Within ML-r²SCAN, without spin-orbit coupling, over all directions, Sr$_{2}$AlSbO$_{5}$ (P$\bar{1}$) is found to have a conduction-band effective mass of 0.95 m₀. Within ML-r2SCAN, MgGa2TiO6 (R3) is found to have a conduction-band effective mass of 4.3 m₀. TiSn$_{7}$O$_{16}$ (Cmmm) was studied in ML-r2SCAN, where its conduction-band effective mass equals 0.33 m₀. Sr$_{2}$AcLaO$_{6}$ (Imma) was studied in ML-r²SCAN+U, where its conduction-band effective mass equals 0.87 m₀. Within ML-r2SCAN, CdSeO4 (Pmn21) is found to have a conduction-band effective mass of 0.38 m₀. Rb4SrTl4Cd3Cl16 (C2) was studied in ML-r²SCAN+U+rVV10, where its conduction-band effective mass equals 0.90 m₀. Within ML-r²SCAN+rVV10, RbClO$_{4}$ (P6$_{2}$22) is found to have a conduction-band effective mass of 0.62 m₀. Within ML-r²SCAN+rVV10, C$_{8}$H$_{15}$ClFVS$_{4}$ (P$\bar{1}$) is found to have a conduction-band effective mass of 21.7 m₀. Within ML-r²SCAN+rVV10, K$_{7}$RbSi$_{4}$Hg$_{4}$S$_{14}$O$_{2}$ (I$\bar{4}$2m) is found to have a conduction-band effective mass of 0.45 m₀. LiNb$_{3}$O$_{8}$ (P2$_{1}$/c) was studied in ML-r2SCAN, where its conduction-band effective mass equals 3.7 m₀. Within ML-r2SCAN, Rb$_{2}$Np$_{2}$O$_{7}$ (Imma) is found to have a conduction-band effective mass of 2.9 m₀. Within ML-r²SCAN+U, Co3Mn4O14 (Cc) is found to have a conduction-band effective mass of 12.1 m₀.